# Predictions of a model fitted to DFT

When AlTiOs₂ (Fm-3m, No. 225) is calculated with ML-r2SCAN, the bulk modulus K is 262 GPa.
We ran ML-DD-RSH-CAM on F on the Se site (F_Se) in molybdenum sulfoselenide (P6₃mc, No. 186) (remark: further charges may be stable) and found that its (+/0) defect level above the top of the valence band is 0.5 eV.